# Properties predicted by machine learning for possibly hypothetical materials

1. cesium fluoride (Pm-3m), at T = 300 K: ML-r2SCAN+rVV10 κL at 100 nm grain size 1.6 W/(m·K)
2. Ba3Au9Mg2 (Immm): ML-DFT (r2SCAN) ρ 11 g cm⁻³